1. AgGaO2 (R-3m), N on O's site: ML-HSE06 (remark: further charges may be stable) transition level above valence band (+1/0) 0.08 eV